Estimated by a model fitted to DFT

Q: What does estimated HSE06 give for Zr on Hf's site next to interstitial K in monoclinic HfO2 (space group P21/c)?
A: The association energy (positive means attraction) for Zr$_{\mathrm{Hf}}^{0}$ + K$_{\mathrm{i}}^{-}$ → (Zr$_{\mathrm{Hf}}$-K$_{\mathrm{i}}$)$^{-}$ is 0.38 eV.

Q: What does ML-HSE06 give for the vacancy-Ge pair (Vac$_{\mathrm{C}}$–Ge$_{\mathrm{Si}}$) in beta-SiC?
A: The association energy (positive means attraction) for Ge$_{\mathrm{Si}}^{0}$ + Vac$_{\mathrm{C}}^{2+}$ → (Ge$_{\mathrm{Si}}$-Vac$_{\mathrm{C}}$)$^{2+}$ is 0.43 eV.

Task: estimate the ML-estimated HSE06 result for the Co-Zn pair (Co$_{\mathrm{i}}$–Zn$_{\mathrm{Ga}}$) in GaN.
Answer: association energy (positive means attraction) for Zn$_{\mathrm{Ga}}^{-}$ + Co$_{\mathrm{i}}^{+}$ → (Zn$_{\mathrm{Ga}}$-Co$_{\mathrm{i}}$)$^{0}$ 0.8 eV

Task: estimate the ML-HSE06 result for the Pd-As pair (Pd$_{\mathrm{Si}}$–As$_{\mathrm{Si}}$) in Si.
Answer: association energy (positive means attraction) for As$_{\mathrm{Si}}^{+}$ + Pd$_{\mathrm{Si}}^{-}$ → (As$_{\mathrm{Si}}$-Pd$_{\mathrm{Si}}$)$^{0}$ 0.77 eV

Task: estimate the estimated HSE06 result for the P-N pair (P$_{\mathrm{O}}$–N$_{\mathrm{O}}$) in low quartz (SiO$_{2}$).
Answer: association energy (positive means attraction) for Fermi energy at the valence band edge 2.23 eV

Task: estimate the ML-HSE06 result for the vacancy-vacancy pair (Vac$_{\mathrm{Al}}$–Vac$_{\mathrm{Al}}$) in AlN.
Answer: association energy (positive means attraction) for Vac$_{\mathrm{Al}}^{3-}$ + Vac$_{\mathrm{Al}}^{2-}$ → (Vac$_{\mathrm{Al}}$-Vac$_{\mathrm{Al}}$)$^{5-}$ -1.85 eV

Q: What does surrogate HSE06 give for Ta on Al's site next to interstitial N in alpha-Al2O3 (space group R-3c)?
A: The association energy (positive means attraction) for Ta$_{\mathrm{Al}}^{-}$ + N$_{\mathrm{i}}^{-}$ → (Ta$_{\mathrm{Al}}$-N$_{\mathrm{i}}$)$^{2-}$ is 0.72 eV.